# ML estimates for possibly hypothetical materials

1. Sr$_4$EuO(BO$_3$)$_3$ (Cm), Sr vacancy hopping, ion charge: 2, path: the easiest: ML-r²SCAN on a learned potential's paths migration energy ΔE$_m$ 0.87 eV
2. palladium scandium sulfide (Pd$_3$Sc$_2$S$_6$) (R3m), point defect O$_{S}$: ML-DD-RSH-CAM (remark: further charges may be stable) charge-state transition level (1+/0) referenced to the VBM 0.17 eV